Estimates for ideal, clean interfaces

tetragonal WSi₂ (001)/monoclinic HfTe₃ (001) interface; surrogate r2SCAN+rVV10; work of separation: 0.95 J/m2
rock-salt NdTe (100)/cubic PbTe (110) interface; surrogate r2SCAN+rVV10 (remark: this method failed a lab check: work of separation); work of separation: 0.7 J/m2
hexagonal Hf (0001)/wurtzite-derived Mg₂PN₃ (100) interface; surrogate r2SCAN+rVV10 (remark: this method failed a lab check: work of separation); work of separation: 1.98 J/m2
Fd-3m Bi2Sn2O7(110) on I-42d CuGaS2(110); surrogate r2SCAN+rVV10; work of separation: 0.71 J/m2
Pm-3m SrTl(111) on Fm-3m ThP(100); surrogate r2SCAN+rVV10; work of separation: 1.14 J/m2
trigonal Ta₂C (10-10)/c-BN (111)B interface; surrogate r2SCAN+rVV10 (remark: this method failed a lab check: work of separation); work of separation: 4.15 J/m2
cubic VH₂ (110)/trigonal GeO₂ (10-10) interface; surrogate r2SCAN+rVV10 (remark: this method failed a lab check: work of separation); work of separation: 2.7 J/m2
CsCl-type TbZn (100)/anti-Ruddlesden-Popper Ca₄P₂O (001) interface; surrogate r2SCAN+rVV10 (remark: this method failed a lab check: work of separation); work of separation: 1.39 J/m2
bcc Li (111)/half-Heusler TaRuSb (110) interface; surrogate r2SCAN+rVV10 (remark: this method failed a lab check: work of separation); work of separation: 2 J/m2
Pm-3m ZrIr3(111) on P63/mmc MoSe2(0001); surrogate r2SCAN+rVV10 (remark: this method failed a lab check: work of separation); work of separation: 1.77 J/m2
orthorhombic Ir₃Si₄ (100)/orthorhombic ScGe₂ (001) interface; surrogate r2SCAN+rVV10; work of separation: 2.55 J/m2
fcc Pt (100)/cubic Ir (100) interface; surrogate r2SCAN+rVV10; work of separation: 5.96 J/m2
tetragonal SrGa₄ (101)/tetragonal Bi₂O₂Se (112) interface; surrogate r2SCAN+rVV10 (remark: this method failed a lab check: work of separation); work of separation: 1.39 J/m2
Ni (111) deposited on B-terminated aluminium diboride-type ZrB₂ (0001); surrogate r2SCAN+rVV10 (remark: this method has passed no lab check, and failed one on pairs that react); work of separation: 5.42 J/m2
L12 Ni₃Si (100)/hexagonal Ti (0001) interface; surrogate r2SCAN+rVV10; work of separation: 5.77 J/m2
cubic LaNi₂ (110)/cubic Ta₃Al₂C (110) interface; surrogate r2SCAN+rVV10; work of separation: 3.83 J/m2
orthorhombic Ru₂Si (100)/bcc Li (110) interface; surrogate r2SCAN+rVV10; work of separation: 2.71 J/m2
Fm-3m PaN(100) on R-3c Al2O3(01-12); surrogate r2SCAN+rVV10 (remark: this method failed a lab check: work of separation); work of separation: 2.23 J/m2
orthorhombic IrGe (011)/orthorhombic PdSi (011) interface; surrogate r2SCAN+rVV10; work of separation: 3.55 J/m2
hexagonal SrAg₅ (10-10)/cubic PbTe (100) interface; surrogate r2SCAN+rVV10 (remark: this method failed a lab check: work of separation); work of separation: 1.08 J/m2
orthorhombic Ir₂Si (001)/cubic RhSi (110) interface; surrogate r2SCAN+rVV10; work of separation: 3.67 J/m2
bcc K (110)/tetragonal FePt (001) interface; surrogate r2SCAN+rVV10; work of separation: 1.38 J/m2
orthorhombic CuTe (001)/tetragonal Hf₃Te₂ (001) interface; surrogate r2SCAN+rVV10; work of separation: 0.32 J/m2
Pm-3m BaZrO3(100) on P-3m1 SrMg2Sb2(0001); surrogate r2SCAN+rVV10; work of separation: 1.29 J/m2
cubic HfW₂ (111)/cubic CuCl (110) interface; surrogate r2SCAN+rVV10 (remark: this method failed a lab check: work of separation); work of separation: 2.6 J/m2
hexagonal NiSb (10-11)/L10 NbIr (100) interface; surrogate r2SCAN+rVV10; work of separation: 3.52 J/m2
cubic RbCl (100)/cubic Li₂AgSb (100) interface; surrogate r2SCAN+rVV10; work of separation: 0.51 J/m2
orthorhombic ZrSi (010)/hexagonal Zr₅Al₃C (10-10) interface; surrogate r2SCAN+rVV10; work of separation: 3.21 J/m2
P6/mmm NbAu2(11-20) on P6/mmm YCo5(0001); surrogate r2SCAN+rVV10; work of separation: 4.25 J/m2
hexagonal NiSb (10-11)/monoclinic TaON (111) interface; surrogate r2SCAN+rVV10 (remark: this method failed a lab check: work of separation); work of separation: 1.38 J/m2
Fm-3m CsF(100) on Pm-3m Mg3NF3(100); surrogate r2SCAN+rVV10; work of separation: 1.43 J/m2
cubic MgS (100)/scheelite-type CaZnF₄ (101) interface; surrogate r2SCAN+rVV10; work of separation: 0.92 J/m2